cubic CeS (cerium monosulfide) (space group Fm-3m), S_Ce–Ce_S double antisite, charge: 0 by ML-r2SCAN meta-GGA -> energy to exchange two nearby atoms 9.32 eV
cubic La3ZrN (space group Pm-3m), Zr_La–La_Zr double antisite, charge: 0 by ML-r²SCAN+rVV10 -> energy to exchange two nearby atoms 1.26 eV
Na12EuNp12H3Cl37 (space group P-1), Na and Np on each other's sites, charge: 0 by ML-r2SCAN meta-GGA -> energy to exchange two nearby atoms 0.69 eV
CuPdF4 (space group P21/c), F and Cu on each other's sites, charge: 0 by ML-r2SCAN meta-GGA -> energy to exchange two nearby atoms 3.15 eV
hexagonal CaPt2P (space group P63/mmc), Pt_P–P_Pt double antisite, charge: 0 by ML-r2SCAN meta-GGA -> energy to exchange two nearby atoms 2.22 eV
tetragonal Eu5Mn5O13 (space group P4/m), Mn_Eu–Eu_Mn double antisite, charge: 0 by ML-r²SCAN+U -> energy to exchange two nearby atoms 2.36 eV
Al4SiS8 (space group C2/m), Al and Si on each other's sites, charge: 0 by ML-r2SCAN meta-GGA -> energy to exchange two nearby atoms -0.16 eV
BaGaON (space group Pmc21), Ga and Ba on each other's sites, charge: 0 by ML-r2SCAN meta-GGA -> energy to exchange two nearby atoms 4.29 eV
Ta5Nb10SiB2C9 (space group P63/mmc), B and C on each other's sites, charge: 0 by ML-r2SCAN meta-GGA -> energy to exchange two nearby atoms -0.10 eV
Pd3Se2 (space group Cmcm), Pd and Se on each other's sites, charge: 0 by ML-r2SCAN meta-GGA -> energy to exchange two nearby atoms 2.07 eV
BaIrGa (space group Pnma), Ga and Ir on each other's sites, charge: 0 by ML-r2SCAN meta-GGA -> energy to exchange two nearby atoms 1.08 eV
rhombohedral ScCu3 (space group R-3m), Sc_Cu–Cu_Sc double antisite, charge: 0 by ML-r2SCAN meta-GGA -> energy to exchange two nearby atoms 1.73 eV
SnS (space group F-43m), S and Sn on each other's sites, charge: 0 by ML-r²SCAN+rVV10 -> energy to exchange two nearby atoms 2.77 eV
monoclinic Bi5Re2O12 (space group C2/m), Bi_Re–Re_Bi double antisite, charge: 0 by ML-r2SCAN meta-GGA -> energy to exchange two nearby atoms 2.32 eV
orthorhombic Ge2SeO (space group Pmc21), O_Se–Se_O double antisite, charge: 0 by ML-r²SCAN+rVV10 -> energy to exchange two nearby atoms 1.06 eV
hexagonal Zr5Pb3Ge (space group P63/mcm), Zr_Pb–Pb_Zr double antisite, charge: 0 by ML-r2SCAN meta-GGA -> energy to exchange two nearby atoms 2.64 eV